Machine-learning estimates, not calculations

Q: What does surrogate HSE06 give for a Ni interstitial beside Be at a Ga site in monoclinic Ga2O3?
A: The charge-conserving binding energy for Be_Ga(0) + Ni_i(+2) → Be_Ga–Ni_i(+2) is 0.76 eV.